Calculated results with some random noise added

## monoclinic zirconium(IV) oxide, diffusion of Zr-site Nb via Zr vacancies, q = -3
approximate DFT-r2SCAN results
migration barrier (along [0 0 1]): 3.27 eV

## Al2O3 [R-3c], N migration by the interstitial mechanism, corundum, charge +3
approximate DFT-r2SCAN results
remark: r2SCAN's barrier changed by +0.36 eV from the smaller supercell to the larger, so it may not be converged in the cell's size
migration barrier (in all three dimensions): 3.13 eV

## 4H-carborundum, Cr_{i} diffusion, q = +1, unpaired electrons: 1
approximate DFT-HSE06 results
remark: If the spin changes on the way, to 3 unpaired electrons, the barrier in r2SCAN could be as low as 3.01 eV; If the spin changes on the way, to 3 unpaired electrons, the barrier in HSE06 could be as low as 3.01 eV; If the spin changes on the way, to 5 unpaired electrons, the barrier in r2SCAN in the smaller cell could be as low as 3.12 eV
migration barrier (within the (0 0 1) plane): 3.12 eV

## diamond-cubic germanium, H_{i} diffusion, q = +1
approximate DFT-r2SCAN results
migration barrier (in all three dimensions): 0.45 eV